A fitted model's guesses for materials that may not exist

We ran ML-r²SCAN+rVV10 on a N₂O₇Se₃F₆(104̄) slab in P1, No. 1 and found that its γ_surf is 0.2 J/m^2.
We ran ML-r2SCAN meta-GGA on a TlPtFrSb₂(112) slab in Cmcm, No. 63 and found that its γ_surf is 0.2 J/m^2.